According to ML-r2SCAN+U, the (112) surface of Li4FeSbO6 [C2] (from the bulk band edges) has a VBM depth below vacuum of 6.32 eV. At the ML-HSE06 level, NaTeHSe₂O₇ [P2₁/m] shows a high-frequency dielectric constant ε_∞ of 3.30.